Estimates for ideal, clean interfaces

the tetragonal Nb₃Si(110)/ε-ZnO₂H₂(001) interface was studied in surrogate r2SCAN+rVV10 (remark: this method failed a lab check: work of separation), where its work of separation (WoS) equals 2.5 J/m^2.